1. LiInPd₂O₄ (P4/nmm, tetragonal): ML-r2SCAN B0 145 GPa
2. CsHf₅V₃N₁₂ (C2/c, monoclinic): ML-r2SCAN B0 68 GPa
3. MoO2Cl2 (Cc): ML-r²SCAN+D4 B0 18 GPa
4. Ca₃IrN₃ (P6₃/m, hexagonal): ML-r2SCAN B0 88 GPa
5. CaBi (P4/mmm, tetragonal): ML-r²SCAN+rVV10 B0 43 GPa
6. Ba₃Sn₆Ge₂O₁₂ (R3m, rhombohedral): ML-r2SCAN B0 41 GPa
7. Li₂CaSiTe₄ (I4̄2m, tetragonal): ML-r²SCAN+rVV10 B0 30 GPa
8. In₃Ga₃Pd₂S₁₃ (Cmcm, orthorhombic): ML-r²SCAN+rVV10 B0 44 GPa
9. CaCo3Si4O12 (P1): ML-r²SCAN+U B0 100 GPa
10. VWBi4 (Cm): ML-r2SCAN B0 40 GPa
11. Rh2Ru3Si (P63/mmc): ML-r2SCAN B0 289 GPa
12. YMoSe3 (P-1): ML-r²SCAN+rVV10 B0 66 GPa
13. ZnAlCrO₄ (Imma, orthorhombic): ML-r²SCAN+U B0 205 GPa
14. LaMg5Cu2 (Im-3m): ML-r2SCAN B0 49 GPa
15. Co2OAl (F-43m): ML-r2SCAN B0 178 GPa
16. MgAl₄NiAg₅Au₅ (I4/mmm, tetragonal): ML-r2SCAN B0 123 GPa
17. Fe2TiS5 (Cmc21): ML-r²SCAN+U B0 40 GPa
18. BaOs₂Bi₂ (I4/mmm, tetragonal): ML-r2SCAN B0 63 GPa
19. ZrPd₁₆Ge₈Zn₁₁Al₁₂ (P3̄m1, trigonal): ML-r2SCAN B0 127 GPa
20. CoSc₂O₄ (P3m1, trigonal): ML-r²SCAN+U B0 169 GPa
21. SmScSi (I4/mmm, tetragonal): ML-r2SCAN B0 74 GPa
22. Mo₃SbO₁₂(NO₂) (R3̄m, rhombohedral): ML-r²SCAN+U B0 54 GPa
23. KLa₂Mn₆Te₁₂Au₇ (P3̄m1, trigonal): ML-r2SCAN B0 41 GPa
24. LiNdF4 (I41/a): ML-r²SCAN+rVV10 B0 86 GPa